Estimated by a model fitted to DFT

formula, method, remark, work of separation [J/m²]
R-3m Bi3Se4(0001) on Pnma PtGe(001), ML-estimated r2SCAN+rVV10, -, 0.9
HfGe2 (010) on top of monoclinic BiVO4 (11-1), ML-estimated r2SCAN+rVV10, this method failed a lab check: work of separation, 1.5
TaNi2 (110) on top of VB2 (10-11), ML-estimated r2SCAN+rVV10, -, 4.2
Pnma TiB(101) on Fm-3m HoTe(100), ML-estimated r2SCAN+rVV10, -, 2.2
I41/amd Sn(101) on R-3c CaCO3(0001), ML-estimated r2SCAN+rVV10, this method failed a lab check: work of separation, 0.4
TiAl (001) on top of NbIr3 (100), ML-estimated r2SCAN+rVV10, -, 7.3
LaSn3 (100) on top of Ho2O2Se (0001), ML-estimated r2SCAN+rVV10, this method failed a lab check: work of separation, 1
NbRh3 (110) on top of Ho (0001), ML-estimated r2SCAN+rVV10, -, 4.6
ZrGe (110) on top of NbB (010), ML-estimated r2SCAN+rVV10, -, 3.5
BaMg2As2 (10-11) on top of InN (10-10), ML-estimated r2SCAN+rVV10, -, 1.2
Ti5Si3 (10-10) on top of Cu3VS4 (110), ML-estimated r2SCAN+rVV10, this method failed a lab check: work of separation, 2.6
LuIr2 (100) on top of LaNi2 (110), ML-estimated r2SCAN+rVV10, -, 3.5